These calculated values have been blurred a little, so none is exact.

For diffusion of interstitial Ni in wurtzite zinc monoxide (+2 charge state, unpaired electrons: 2), the upper-bound estimate of the three-dimensional migration energy barrier expected from approximate r2SCAN is 1.1 eV.
Approximate r2SCAN predicts the upper bound on the migration barrier in the (0 1 0) plane for diffusion of interstitial Sn in polar orthorhombic hafnium dioxide (+4 charge state) (remark: r2SCAN's barrier changed by +0.41 eV from the smaller supercell to the larger, so it may not be converged in the cell's size) to be 2.67 eV.
The approximate r2SCAN data give the upper-bound estimate of the three-dimensional migration energy barrier for Al-vacancy-assisted migration of Al-site Zn in wurtzite aluminium nitride (-4 charge state) (remark: The guest and the vacancy have formal charges of one sign, so they may repel, and be kept together only by the definition) as about 2.73 eV.
The upper-bound estimate of the three-dimensional migration energy barrier that approximate r2SCAN assigns to diffusion of interstitial In in monoclinic hafnium dioxide (+1 charge state) is 1.82 eV.
Estimated upper bound on the migration barrier in the (0 1 0) plane for Hf-vacancy-assisted migration of Hf-site Ta in polar orthorhombic hafnium dioxide (-3 charge state) (approximate r2SCAN): about 3.36 eV.
Approximate r2SCAN predicts the upper-bound estimate of the three-dimensional migration energy barrier for diffusion of interstitial C in β-gallia (neutral) to be 2.24 eV.
If you need the upper-bound estimate of the three-dimensional migration energy barrier for O-vacancy-assisted migration of O-site Cl in tetragonal tin(II) oxide (+1 charge state), approximate r2SCAN gives about 2.94 eV.
